Estimates for ideal, clean interfaces

interface between Hf(0001) and CaTiO3(001)
functional: ML-predicted r²SCAN+rVV10
remark: this method failed a lab check: a work of adhesion's change between two substrates
work of separation: 2.46 J/m²

Ru(0001) (P63/mmc)/ScSb(100) (Fm-3m) interface
functional: ML-predicted r²SCAN+rVV10
work of separation: 2.73 J/m²

Cmcm NiB(111) on I4/mmm Bi2O2Te(101)
functional: ML-predicted r²SCAN+rVV10
remark: this method failed a lab check: work of separation
work of separation: 0.99 J/m²

InGaP2(112) (P-4m2) [zincblende (110)]/InP(110) (F-43m) interface
functional: ML-predicted r²SCAN+rVV10
work of separation: 1.72 J/m²

Pb(100) (Fm-3m)/YSi(010) (Cmcm) interface
functional: ML-predicted r²SCAN+rVV10
work of separation: 1.38 J/m²

Pnma TiB(001) on P213 OsSi(100)
functional: ML-predicted r²SCAN+rVV10
remark: this method failed a lab check: work of separation
work of separation: 4.63 J/m²

ZrB2(10-11) (P6/mmm)/GaSb(100) (F-43m) interface
functional: ML-predicted r²SCAN+rVV10
remark: this method failed a lab check: work of separation
work of separation: 1.83 J/m²

P21/c Pb2O3(100) on R-3 CaSnO3(10-14)
functional: ML-predicted r²SCAN+rVV10
work of separation: 1.14 J/m²

TaSb2(10-1) (C2/m)/LuMg(111) (Pm-3m) interface
functional: ML-predicted r²SCAN+rVV10
work of separation: 2.4 J/m²

Hf(0001) (P63/mmc)/CdTe(111)B (F-43m) interface
functional: ML-predicted r²SCAN+rVV10
remark: this method failed a lab check: work of separation
work of separation: 2.22 J/m²

Pnma HfSi(001) on P63mc Ru7B3(10-10)
functional: ML-predicted r²SCAN+rVV10
work of separation: 4.02 J/m²

C(0001) (P63/mmc)/HfO2(101) (P42/nmc) interface
functional: ML-predicted r²SCAN+rVV10
remark: this method failed a lab check: work of separation
work of separation: 0.37 J/m²